Surrogate-model predictions

crystal  space group  system  theory  remark  result
BN  F-43m, #216  Ru_i diffusion, zinc-blende, q = 0  ML-predicted HSE06  -  migration barrier 1.65 eV
β-Ga2O3  C2/m, #12  Hf–F complex (Hf_Ga–F_i)  ML-predicted HSE06  shallow levels aren't counted  donor level (+/0) above Ev 0.8 eV
4H-SiC  -  Cl–H complex (Cl_C–H_Si)  surrogate HSE06  shallow levels aren't counted  double acceptor level (−/2−) above Ev 3.03 eV
ceria (CeO2)  Fm-3m  Li on Ce's site next to Mo on Ce's site  surrogate HSE06  shallow levels aren't counted  donor level (+/0) above Ev 1.21 eV
HfO2  Pca21, #29  diffusion of O-site P via O vacancies, polar orthorhombic, q = -1  surrogate r²SCAN  -  migration barrier 2.85 eV
AlAs  -  Co_i diffusion, q = +3  estimated r²SCAN  -  migration barrier 1.28 eV
AlN  -  Be–Na complex (Be_Al–Na_i)  ML-predicted HSE06  shallow levels aren't counted  donor level (+/0) below Ec 5.22 eV
CdTe  -  Se–vacancy complex (Se_Te–V_Cd)  surrogate HSE06  -  Eb (isolated defects minus complex) for EF at the VBM 0.23 eV
CuAu-I ordered InGaAs2  P-4m2  Ag on In's site next to a vacancy of In, an ordered alloy  surrogate HSE06  -  Eb (isolated defects minus complex) for (Ag_In–V_In)⁰ from Ag_In⁰ + V_In⁰ 0.78 eV
MgO  Fm-3m  interstitial Co next to interstitial Co  estimated HSE06  -  Eb (isolated defects minus complex) for (Co_i–Co_i)²⁺ from Co_i⁺ + Co_i⁺ -0.02 eV
HfSiO4  I41/amd, #141  Ti–W complex (Ti_Hf–W_Hf)  estimated HSE06  -  Eb (isolated defects minus complex) for (Ti_Hf–W_Hf)³⁻ from Ti_Hf⁻ + W_Hf²⁻ -0.24 eV
InGaZnO4  P2/m, #10  Li–S complex (Li_In–S_O), chemically ordered alloy  ML-estimated HSE06  -  Eb (isolated defects minus complex) for (Li_In–S_O)⁰ from Li_In²⁻ + S_O²⁺ 2.41 eV
SrTiO3  I4/mcm, #140  N_i diffusion, tetragonal, q = +1  ML-estimated r²SCAN  -  migration barrier 1.64 eV
alpha-Al2O3  R-3c  S on O's site next to interstitial Be  ML-predicted HSE06  -  Eb (isolated defects minus complex) for (S_O–Be_i)⁰ from S_O⁰ + Be_i⁰ 0.3 eV
Cu2O  Pn-3m  Fe on Cu's site next to interstitial Mn  ML-HSE06  -  Eb (isolated defects minus complex) for (Fe_Cu–Mn_i)⁰ from Fe_Cu⁰ + Mn_i⁰ 0.78 eV
zinc-blende GaP  F-43m  Sb on Ga's site next to interstitial H  ML-estimated HSE06  -  Eb (isolated defects minus complex) for neutral defects 0.92 eV
HfZrO4  Pc, #7  Na–Si complex (Na_Zr–Si_Hf), chemically ordered alloy  ML-predicted HSE06  -  Eb (isolated defects minus complex) for (Na_Zr–Si_Hf)⁻ from Na_Zr⁻ + Si_Hf⁰ 1.28 eV
GaN  -  diffusion of N-site P via N vacancies, q = +3  surrogate r²SCAN  -  migration barrier 3.13 eV
GaAs  -  Zr_i diffusion, q = 0  surrogate HSE06  -  migration barrier 1.79 eV
cubic boron arsenide  #216  defect pair of Cu substituting for B and C substituting for As  ML-estimated HSE06  -  Eb (isolated defects minus complex) for EF at the VBM 1.08 eV
bromellite (BeO)  -  C–Zr complex (C_Be–Zr_Be)  ML-HSE06  shallow levels aren't counted  acceptor level (0/−) below Ec 2.68 eV
ZrO2  P21/c, #14  diffusion of Zr-site Re via Zr vacancies, monoclinic, q = -1  estimated HSE06  -  migration barrier 3.33 eV
cubic In2O3  -  I–F complex (I_O–F_i)  surrogate HSE06  -  Eb (isolated defects minus complex) for EF at midgap 0.78 eV
La2O3  P-3m1, #164  Ni_i diffusion, hexagonal, q = +1  ML-predicted r²SCAN  -  migration barrier 0.66 eV
fluorite CaF2  -  C–Sr complex (C_F–Sr_Ca)  estimated HSE06  shallow levels aren't counted  triple donor level (3+/2+) below Ec 5.41 eV
cubic diamond (C)  -  Al–Cl complex (Al_C–Cl_i)  estimated HSE06  shallow levels aren't counted  acceptor level (0/−) above Ev 4.22 eV
zircon (ZrSiO4)  -  La–Ta complex (La_Zr–Ta_Zr)  estimated HSE06  -  Eb (isolated defects minus complex) for (La_Zr–Ta_Zr)⁰ from La_Zr⁻ + Ta_Zr⁺ 0.37 eV
zincblende SiGe  F-43m, #216  vacancy–N complex (V_Si–N_i), chemically ordered alloy  ML-HSE06  -  Eb (isolated defects minus complex) for EF at the VBM 1.67 eV
anatase TiO2  I41/amd, #141  Na–Y complex (Na_Ti–Y_Ti)  ML-estimated HSE06  shallow levels aren't counted  acceptor level (0/−) above Ev 1.19 eV
beta-Si3N4  P63/m, #176  In–Li complex (In_Si–Li_Si)  surrogate HSE06  shallow levels aren't counted  acceptor level (0/−) above Ev 0.91 eV
α-quartz GeO2  -  Hf–Mg complex (Hf_Ge–Mg_Ge)  ML-estimated HSE06  -  Eb (isolated defects minus complex) for Fermi level at the host's own trapped hole's level 0.21 eV
SiO2  P3221, #154  Re_i diffusion, α-quartz, q = +2  ML-predicted r²SCAN  -  migration barrier 1.08 eV